Calculated results with some random noise added

monoclinic HfO₂ (P2₁/c), Lu–Sn complex (LuHf–SnHf) by approximate HSE06 => pair binding energy ((Lu_Hf–Sn_Hf)³⁻ formed from Lu_Hf⁻ + Sn_Hf²⁻, positive = bound) -0.61 eV
α-quartz SiO2 (P3221), C on Si's site next to Hf on Si's site by approximate HSE06 (remark: C_Si–Hf_Si(-2) can rearrange into a lower defect; C_Si–Hf_Si(-2) has rearranged away from the named sites; the host may rearrange around C_Si–Hf_Si(-2); C_Si–Hf_Si can rearrange into a lower defect; some electrons of C_Si(-2) may be the host's own; the host may rearrange around C_Si(-2)) => pair binding energy (E_F at the CBM, positive = bound) 2.43 eV